These calculated values have been blurred a little, so none is exact

- monoclinic hafnium dioxide, Ti(Hf)–Sn(Hf): approximate HSE06 hybrid DFT binding energy Eb for Sn(Hf)[0] + Ti(Hf)[−] -> (Sn(Hf)-Ti(Hf))[−] (positive if bound) -0.21 eV
- hexagonal gallium(III) nitride, N(i)–S(N): approximate HSE06 hybrid DFT ε(+/0) − Ev 0.93 eV
- θ-Al2O3 in C2/m, Mg on Al's site next to Mg on Al's site: approximate HSE06 hybrid DFT ε(−/2−) − Ev 1.04 eV
- monoclinic gallia, S(O)–C(O): approximate HSE06 hybrid DFT (remark: C_O–S_O(+6) may not be converged; C_O–S_O(+4) may not be converged; the host may rearrange around C_O–S_O(+4); the host may rearrange around C_O–S_O(+6)) ε(6+/4+) − Ev 1.78 eV
- cubic indium sesquioxide, N(O)–Mo(In): approximate HSE06 hybrid DFT binding energy Eb for Mo(In)[2+] + N(O)[0] -> (Mo(In)-N(O))[2+] (positive if bound) 1.89 eV
- 2H-molybdenum(IV) sulfide in P6_3/mmc, V(Mo)–N(S): approximate HSE06 hybrid DFT (remark: the host may rearrange around N_S–v_Mo(-2); N_S–v_Mo can rearrange into a lower defect) binding energy Eb for N(S)[−] + V(Mo)[−] -> (N(S)-V(Mo))[2−] (positive if bound) 0.14 eV
- tetragonal strontium titanium oxide in I4/mcm, Ni(i) diffusion, doubly positive: approximate r2SCAN meta-GGA (remark: At the highest saddle the closed shell isn't the lowest electronic state; If the spin changes on the way, to 2 unpaired electrons, the barrier in r2SCAN could be as low as 1.77 eV; If the spin changes on the way, to 2 unpaired electrons, the barrier in HSE06 could be as low as 1.78 eV) 3D migration energy barrier Em 2.61 eV
- α-quartz silicon dioxide in P3_221, B(i) diffusion, singly negative: approximate r2SCAN meta-GGA (remark: The r2SCAN search in the smaller supercell gave a path whose top lies 0.4 eV above this path's highest saddle in that same cell) 3D migration energy barrier Em 2.77 eV
- orthorhombic disilicon dinitride oxide in Cmc2_1, Pd(i) diffusion, singly positive, unpaired electrons: 1: approximate r2SCAN meta-GGA migration barrier Em in the [0 0 1] direction 0.71 eV
- diamond cubic elemental silicon in Fd-3m, Te(Si)–Sb(Si): approximate HSE06 hybrid DFT binding energy Eb for neutral defects (positive if bound) 0.22 eV
- zinc blende aluminium arsenide, V(Al)–C(As): approximate HSE06 hybrid DFT (remark: C_As–v_Al can rearrange into a lower defect; v_Al can rearrange into a lower defect) binding energy Eb for C(As)[−] + V(Al)[0] -> (C(As)-V(Al))[−] (positive if bound) -0.45 eV
- hexagonal boron nitride, H(i)–V(B): approximate HSE06 hybrid DFT (remark: v_B can rearrange into a lower defect) binding energy Eb for Fermi level at the valence band maximum (positive if bound) 2.18 eV
- zinc blende ZnSe in F-43m, Li–vacancy pair moving on the Zn sublattice, triply negative: approximate HSE06 hybrid DFT (remark: The guest and the vacancy have formal charges of one sign, so they may repel, and be kept together only by the definition) 3D migration energy barrier Em 1.49 eV
- 4H-carborundum in P6_3mc, C(i)–Ga(Si): approximate HSE06 hybrid DFT ε(+/0) − Ev 1.23 eV
- hafnium zirconate in Pc, Y(Zr)–W(Hf), an ordered alloy: approximate HSE06 hybrid DFT (remark: some electrons of W_Hf–Y_Zr(-4) may be the host's own; some electrons of W_Hf(-3) may be the host's own) binding energy Eb for W(Hf)[3−] + Y(Zr)[−] -> (W(Hf)-Y(Zr))[4−] (positive if bound) -0.16 eV
- Cu2O in Pn-3m, Br migration by the interstitial mechanism, cuprite, charge -1: approximate r2SCAN meta-GGA (remark: The lowest form's or the saddle's largest moves, in the smaller cell and then in HSE06, add up to over 0.8 Å, so HSE06's value is less sure) 3D migration energy barrier Em 0.67 eV
- MgO in Fm-3m, In migration by the vacancy mechanism, rock-salt, on Mg's site, paired with a vacancy of Mg, charge -1: approximate HSE06 hybrid DFT 3D migration energy barrier Em 2.49 eV
- 2H-tungsten(IV) selenide, Re(W)–O(Se): approximate HSE06 hybrid DFT ε(0/−) − Ev 1.54 eV
- wurtzite BeO in P63mc, vacancy of Be next to a vacancy of Be: approximate HSE06 hybrid DFT (remark: v_Be–v_Be can rearrange into a lower defect) ε(0/−) − Ev 2.07 eV
- B4 zinc(II) oxide, V(O)–N(O): approximate HSE06 hybrid DFT ε(+/−) − Ev 1.78 eV
- InGaZnO4 in P2/m, interstitial H next to interstitial H, an ordered alloy: approximate HSE06 hybrid DFT binding energy Eb for H(i)[+] + H(i)[+] -> (H(i)-H(i))[2+] (positive if bound) -0.05 eV
- α-quartz germanium oxide in P3_121, P(Ge)–P(Ge): approximate HSE06 hybrid DFT (remark: the host may rearrange around P_Ge–P_Ge(0); the host may rearrange around P_Ge(-1)) binding energy Eb for P(Ge)[−] + P(Ge)[+] -> (P(Ge)-P(Ge))[0] (positive if bound) 1.01 eV
- TiSi2 in Fddd, O migration by the interstitial mechanism, C54: approximate r2SCAN meta-GGA migration barrier Em in the [1 0 0] direction 0.36 eV
- cubic yttrium(III) oxide, V(Y)–V(O): approximate HSE06 hybrid DFT (remark: the host may rearrange around v_O–v_Y(+3); the host may rearrange around v_Y(+1)) binding energy Eb for V(O)[2+] + V(Y)[+] -> (V(O)-V(Y))[3+] (positive if bound) 1.7 eV